Estimated by a model fitted to DFT

| Formula | Theory | Remark | Work of separation [J/m²] |
|---|---|---|---|
| YIr2(110) on top of BiI3(01-12) | ML-r²SCAN+rVV10 | this method failed a lab check: work of separation | 1.94 |
| BaF2(110) on top of ScTaO4(110) | ML-r²SCAN+rVV10 | - | 0.76 |
| HfGe2(001) on top of Cu3TaS4(100) | ML-r²SCAN+rVV10 | this method failed a lab check: work of separation | 1.19 |
| CoGa(110) on top of Ru5Si3(100) | ML-r²SCAN+rVV10 | - | 3.66 |
| LiTl(110) on top of Sr2In2O5(100) | ML-r²SCAN+rVV10 | this method failed a lab check: work of separation | 2.31 |
| Ti5Si3(10−10) (Mn5Si3 structure)–Re(0001) interface | ML-r²SCAN+rVV10 | this method has passed no lab check, and failed one on pairs that react | 5.03 |
| β-Co(111) on top of monoclinic Ga2O3(100) | ML-r²SCAN+rVV10 | this method failed a lab check: work of separation | 1.02 |
| CaCO3(10−14) (calcite structure)–Ce(001) interface | ML-r²SCAN+rVV10 | this method failed a lab check: a work of adhesion's change between two substrates | 0.81 |
| Ru(10-10) on top of Cu2CdSiTe4(001) | ML-r²SCAN+rVV10 | this method failed a lab check: work of separation | 2.09 |
| TaS2(0001) on top of AlF3(0001) | ML-r²SCAN+rVV10 | this method failed a lab check: work of separation | 0.16 |
| YNi2(110) on top of AlAsO4(10-12) | ML-r²SCAN+rVV10 | this method failed a lab check: work of separation | 3.42 |
| AgAlTe2(110) on top of TiO2(100) [P42/mnm] | ML-r²SCAN+rVV10 | - | 0.71 |
| N-terminated Ta2N(0001) (ε-Fe2N structure)–Ag(001) interface | ML-r²SCAN+rVV10 | this method has passed no lab check, and failed one on pairs that react | 1.38 |
| PdSi(111) (MnP structure)–Y(0001) interface | ML-r²SCAN+rVV10 | this method has passed no lab check, and failed one on pairs that react | 3.34 |
| ThTe(110) on top of CaO(100) | ML-r²SCAN+rVV10 | this method failed a lab check: work of separation | 0.69 |
| TiIr3(111) on top of SiS2(100) | ML-r²SCAN+rVV10 | this method failed a lab check: work of separation | 1.74 |